According to ML-r2SCAN, Sb4RuPSe2 in P2/m has a lowest principal unscreened plasma frequency of 2.23 eV. According to ML-r2SCAN, La6P5Cu in Immm has a lowest principal unscreened plasma frequency of 1.89 eV. According to ML-r2SCAN, LaMg2Sn in P4/mmm has a lowest principal unscreened plasma frequency of 4.24 eV. At the ML-r2SCAN level, OPtSn2 in R-3m shows a lowest principal unscreened plasma frequency of 3.93 eV.